Estimates for ideal, clean interfaces

Crystal; Functional; Remark; Result
SnSe(010) [Cmcm]/NaBr(100) interface; ML-r2SCAN+rVV10; -; work of interfacial separation 0.34 J m-2
Ta2B(211)/In(001) interface; ML-r2SCAN+rVV10; -; work of interfacial separation 2.47 J m-2
Ru5Si3(010)/Ca3GeO(121) interface; ML-r2SCAN+rVV10; this method failed a lab check: work of separation; work of interfacial separation 2.4 J m-2
Pt(111)/TaNi2(112) interface; ML-r2SCAN+rVV10; -; work of interfacial separation 5.5 J m-2
Fm-3m Ag(110) on P-4m2 AlGaAs2(112) [zincblende (110)]; ML-r2SCAN+rVV10; this method failed a lab check: work of separation; work of interfacial separation 1.14 J m-2
Ni(001)/AlF3(10−10); ML-r2SCAN+rVV10; this method failed a lab check: a work of adhesion's change between two substrates; work of separation (WoS) 0.31 J m-2
Mg(0001) on Ca-ended CaZrO3(010) (orthorhombic perovskite structure); ML-r2SCAN+rVV10; this method failed a lab check: a work of adhesion's change between two substrates; work of separation (WoS) 0.93 J m-2
Mo3Ge(100)/cubic CsPbBr3(110) interface; ML-r2SCAN+rVV10; this method failed a lab check: work of separation; work of interfacial separation 1.17 J m-2